A fitted model's guesses for materials that may not exist (not calculations).

Q: What does ML-r²SCAN+rVV10 give for TaPuO3(AsO4) (P-1)?
A: The E_f is -2.61 eV per atom.

Task: estimate the ML-r2SCAN meta-GGA result for triclinic Y3DyTe4O12F4 (P-1).
Answer: E_f -2.70 eV per atom